Approximate values from a learned model for real and hypothetical materials (not simulated directly).

Calculations on amorphous Si₃₀B₆₂H₈ (at.%, 2.212 g/cc) with ML-r2SCAN (remark: a learned potential made the glass) yield a static relative permittivity of 18.0. With ML-r2SCAN, we obtain for amorphous Si₀.₆₆In₀.₂₅B₀.₀₉O₀.₅₉₆N₀.₈₂₃ (remark: a learned potential made the glass) a static relative permittivity of 9.7. With ML-r2SCAN, we obtain for amorphous Ge₂₉Si₆₀S₁₁ (remark: a learned potential made the glass) a static relative permittivity of 15.8. With ML-r2SCAN, we obtain for amorphous Si₀.₆₇W₀.₁₄La₀.₁₂Hf₀.₀₇O₀.₈₃₂N₀.₈₃₂ (remark: a learned potential made the glass) a static relative permittivity of 11.2.